Neural-network predictions for real and hypothetical materials

InMgLa (P-62m, hexagonal)
functional: ML-r2SCAN meta-GGA
intrinsic resistivity at 300 K: 63 μΩ cm

ScYSe2 (P4_2/nmc, tetragonal)
functional: ML-r2SCAN meta-GGA
formation energy per atom: -1.84 eV per atom

barium monoselenide (Fm-3m, cubic), Cd replacing Se (CdSe)
functional: ML-DD-RSH-CAM
remark: further charges may be stable
(0/−1) acceptor level above the valence band: 3.25 eV

In3AmO6 (C2/c, monoclinic)
functional: ML-HSE06 hybrid DFT
estimated energy gap: 1.88 eV

La2Mo3O12 (Fddd)
functional: ML-r2SCAN meta-GGA
hole eff. mass: 8.8 mₑ

amorphous Al87Y7B6 oxynitride with 50% N
functional: ML-r2SCAN with HSE06's shift
remark: a learned potential made the glass; this method failed a lab check
estimated Eg (Tauc): 4.32 eV

Fm-3m Li2S(110) on Ibam Ba2ZnBi2(010)
functional: ML-r2SCAN+rVV10 with HSE06 band edges
valence band offset of the film with respect to the substrate: -3.13 eV

Fe2Ni2La3Ge4 (Immm, orthorhombic), (Ni_Fe + Fe_Ni) defect complex, charge: 0
functional: ML-r2SCAN meta-GGA
energy cost of swapping two nearby atoms: 0.22 eV

melt-quenched amorphous Si0.07As0.06Sb0.12S0.75
functional: an ML model of a learned potential
mass per unit volume: 2.67 g/cm³

PbSn0.25Zr0.75O3/LaLu0.75Al0.25O3 grown on PbHfO3(001)
functional: an ML model of a dielectric-dependent hybrid with spin–orbit coupling
remark: this method failed a lab check
valence band offset of the first layer with respect to the second layer: 0.27 eV

Ga2PtCoO6 (Pcca, orthorhombic)
functional: ML-r2SCAN+U
electron effective mass: 1.08 mₑ

melt-quenched amorphous SiAlBOxNy (Si:Al:B = 78:17:5, O:N = 60:40)
functional: ML-r2SCAN meta-GGA
remark: a learned potential made the glass
static relative permittivity: 6.20

RhAgSrF6 (11-22) surface (P312, trigonal)
functional: ML-r2SCAN+rVV10
IP: 5.91 eV

W2HgBiO8 (001) surface (P-1, triclinic)
functional: ML-r2SCAN meta-GGA
γ_surf: 0.32 J m-2

ordered Ta2.5Nb0.5Ir2 (C2/m, monoclinic)
functional: ML-r2SCAN meta-GGA
ħω_p: 4.71 eV

amorphous Si69Al31 oxynitride with 39% N
functional: ML-r2SCAN+rVV10
remark: a learned potential made the glass
ΔEf: -2.21 eV per atom

Zn2Ba (100) surface (Cmmm, orthorhombic)
functional: ML-r2SCAN meta-GGA
workfunction: 2.64 eV

sulfur(IV) fluoride (C2/c, monoclinic)
functional: ML-HSE06 hybrid DFT
estimated energy gap: 6.67 eV

Hf3Na4S8 (R32, rhombohedral)
functional: ML-r2SCAN meta-GGA
electron effective mass: 0.88 mₑ

Ba36N11Te18F (C2)
functional: ML-HSEsol
formation energy per atom: -1.44 eV per atom

NbIr3/ZnO(0001) contact
functional: ML-r2SCAN meta-GGA
interfacial energy per unit area (γ_int): 1.30 J m-2

TiAl(101) on CeO2(111) (fluorite structure)
functional: ML-r2SCAN+rVV10 with HSE06 band edges
n-type SBH: 0.63 eV

Os(0001) coating on Sr-terminated SrSnO3(010)
functional: ML-r2SCAN+rVV10 with HSE06 band edges
n-type SBH: 0.52 eV

AlK4 (011) surface (Immm, orthorhombic)
functional: ML-r2SCAN meta-GGA
workfunction: 2.19 eV

BaF3 (11-1) surface (C2/c, monoclinic), from the bulk band edges
functional: ML-HSE06 hybrid DFT
IP: 9.06 eV

Mo3IrLiO8 (P6_3mc, hexagonal), neutral O vacancy (VO), oxygen chemical potential at its upper limit
functional: ML-r2SCAN meta-GGA
formation energy E_f: 4.41 eV

Mo3Zr4Hf2C9 (Cm, monoclinic)
functional: ML-r2SCAN meta-GGA
formation energy per atom: -0.70 eV per atom

CaSnO3/Na0.5K0.5TaO3 grown on SrSnO3(001)
functional: an ML model of a dielectric-dependent hybrid with spin–orbit coupling
remark: this method failed a lab check
valence band offset of the first layer with respect to the second layer: -0.62 eV

BaTi0.5Hf0.5O3/K0.5Ag0.5Ta0.25Nb0.75O3 grown on SrZr0.5Hf0.5O3(001)
functional: an ML model of a dielectric-dependent hybrid with spin–orbit coupling
remark: this method failed a lab check
valence band offset of the first layer with respect to the second layer: -0.39 eV

a-Al0.65As0.35
functional: ML-r2SCAN+rVV10
remark: a learned potential made the glass
ΔEf: -0.26 eV per atom

Au(001) on BaSO4(100) (baryte structure)
functional: ML-r2SCAN+rVV10 with HSE06 band edges
n-type SBH: 3.92 eV

SnBi2Te4 (R-3m), (01-12) surface, from the bulk band edges
functional: ML-HSE06 hybrid DFT
IP: 4.76 eV